Output of a DFT surrogate for materials that may not exist

crystal & symmetry & functional & plasma frequency [eV] \\
\hline
LiTiAl2 & I4/mmm, #139 & ML-DFT-r2SCAN & 3.5 \\
Fe(PO4)F & C2/c, #15 & ML-r2SCAN+U & 1.2 \\